Estimated by a model fitted to DFT

When an In_Zn substitution paired with P replacing a Zn atom in wurtzite ZnO is calculated with estimated HSE06 (remark: shallow levels aren't counted), the depth of the +4/+2 level below the CBM is 1.26 eV.

We ran estimated HSE06 on Ge on Sc's site next to Mo on Sc's site in bixbyite Sc2O3 (remark: shallow levels aren't counted) and found that its +3/+2 thermodynamic level below the CBM is 3.25 eV.

We ran estimated HSE06 on the S_C-Sn_C pair in 4H-SiC and found that its binding energy of the +1 complex is -0.03 eV.

When Na_Au bound to a nearest-neighbour Au vacancy in Au in Fm-3m (fcc) is calculated with ML-predicted r2SCAN, the migration energy is 0.83 eV.

We ran estimated HSE06 on the nearest-neighbour pair of the Te_O substitutional defect and one Ti atom in place of a host Hf atom in monoclinic HfO2 and found that its binding energy of the pair in charge state 0 is 1.09 eV.

When the Sn-on-B substitution next to one Na atom in place of a host B atom in bulk hexagonal BN is calculated with ML-predicted HSE06 (remark: shallow levels aren't counted), the thermodynamic charge transition level (0/-1) from the valence band is 2.14 eV.

When the Fe_Ti substitutional defect as a nearest neighbour of substitutional Mo on the Ti site in tetragonal SrTiO3 is calculated with surrogate HSE06 (remark: shallow levels aren't counted), the +3/+2 level, VBM-referenced is 0.73 eV.

We ran ML-HSE06 on the Zr monovacancy in the first coordination shell of a vacant Zr site in monoclinic ZrO2 and found that its binding energy in the neutral charge state is 1.06 eV.